Estimated by a model fitted to DFT

Within ML-predicted r2SCAN, the Ni_Zn-V_Zn pair, q = 0 in ZnO (wurtzite) is found to have a diffusion barrier of 1.7 eV.
Within ML-HSE06, substitutional Sc on the Hf site adjacent to Mn substituting for Hf in polar orthorhombic HfO2 is found to have a complex binding energy for total charge 0 of 0.28 eV.
Within ML-predicted HSE06, one P atom in place of a host Si atom and one Al atom in place of a host C atom side by side in 4H-SiC [P63mc] (remark: shallow levels aren't counted) is found to have a +1/0 charge-state transition energy above the VBM of 0.9 eV.
A complex of a Cu atom occupying a B site and interstitial Mn in bulk hexagonal BN was studied in ML-predicted HSE06, where its energy gain upon Cu_B(-1) + Mn_i(+1) → Cu_B–Mn_i(0) equals 3.54 eV.
Within ML-estimated HSE06, Ag on Hf's site next to Ta on Hf's site in Hf0.5Zr0.5O2 in hafnia's polar orthorhombic form, with Hf and Zr in alternate (001) planes is found to have a pair binding energy (Ag_Hf(+1) + Ta_Hf(+1) → Ag_Hf–Ta_Hf(+2)) of 0.08 eV.
Within ML-HSE06, the first-neighbour pair formed by substitutional Al on the C site and a single Au atom replacing C in C [Fd-3m] is found to have a binding energy associated with Al_C(0) + Au_C(+1) → Al_C–Au_C(+1) of 4.02 eV.
A sulfur atom occupying a nitrogen site beside cadmium replacing an aluminum atom in wurtzite AlN was studied in surrogate HSE06, where its binding energy at E_F = the conduction band's bottom equals 0.47 eV.
Cr migration by the interstitial mechanism in SiO2 [P3221] (α-quartz, charge +1) was studied in estimated r2SCAN, where its hopping barrier for long-range diffusion equals 0.4 eV.